# A fitted model's guesses (not calculations)

Calculations on a Co3Fe gate electrode on a-ZrO2, with 7 interfacial O atoms per nm² with ML-r²SCAN (remark: a learned potential made the glass) yield a rigid work of separation of 2.7 J/m^2.